Surrogate-model predictions for known or invented materials

According to ML-HSE, CuLa2O6Ti [C2/c, monoclinic] has an E_form of -2.91 eV per atom. According to ML-r2SCAN+rVV10 with HSE06 band edges, monolayer SnSe on Sn(101) (remark: this method failed a lab check) has a Schottky barrier Φn of 0.74 eV. According to ML-r²SCAN, Ge3LaNa [Fddd, orthorhombic] has a predicted Eg of 0.00 eV. At the ML-r2SCAN+rVV10 level, hexagonal TaB2 (0001) covered by cubic PbSe (111), fit 3 (remark: this method failed a lab check) shows a work of separation per unit area of 1.87 J m-2. At the ML-r²SCAN level, Ga2Ge2Sc3 [Immm, orthorhombic] shows a plasma frequency of 3.34 eV. According to ML-r2SCAN+U, FeSc15O24 [Pc] has an E_form of -3.78 eV per atom. At the ML-r²SCAN level, BiO6Ra2Y [Fm-3m, cubic] shows a hole mass of 2.48 m₀. At the ML-r²SCAN level, (La0.51Bi0.49)2O3 glass (remark: a learned potential made the glass) shows a total dielectric constant (electronic + ionic) of 22.6.